hexagonal SrMo3S3 (space group P63/m) by ML-r2SCAN+rVV10 => ε2^inter(5 eV) 10.3
Hf2NiIrCu2Al2 (space group P-4m2) by ML-DFT-r2SCAN => ε2^inter(5 eV) 13.2
monoclinic La4IrPt (space group P21/m) by ML-DFT-r2SCAN => ε2^inter(5 eV) 7.93
tetragonal LaCr2Si2 (space group I4/mmm) by ML-DFT-r2SCAN => ε2^inter(5 eV) 8.9
tetragonal Ca2Pd4Ge3As (space group P-4m2) by ML-DFT-r2SCAN => ε2^inter(5 eV) 6.94
monoclinic Hg8Ge7Te8Pb (space group C2/c) by ML-r2SCAN+rVV10 => ε2^inter(5 eV) 5.33
Bi3Re2 (space group Pnma) by ML-DFT-r2SCAN => ε2^inter(5 eV) 11.6
tetragonal Pd2AgAl4 (space group P4/mbm) by ML-DFT-r2SCAN => ε2^inter(5 eV) 5.40
hexagonal AgAsRu4 (space group P6/mmm) by ML-DFT-r2SCAN => ε2^inter(5 eV) 7.60
rhombohedral La2BSb (space group R-3) by ML-DFT-r2SCAN => ε2^inter(5 eV) 7.91
orthorhombic Sr6Zn2Sn (space group Immm) by ML-DFT-r2SCAN => ε2^inter(5 eV) 3.18
orthorhombic Tm3TaNiRu2Pt4 (space group Fdd2) by ML-DFT-r2SCAN => ε2^inter(5 eV) 9.2
tetragonal Lu2AsN (space group P4/nmm) by ML-DFT-r2SCAN => ε2^inter(5 eV) 8.5
La2Rh4As3 (space group I-4m2) by ML-DFT-r2SCAN => ε2^inter(5 eV) 8.35
monoclinic Au8In2Zn (space group Cm) by ML-DFT-r2SCAN => ε2^inter(5 eV) 4.51
cubic titanium carbide (space group Fm-3m) by ML-DFT-r2SCAN => ε2^inter(5 eV) 10.9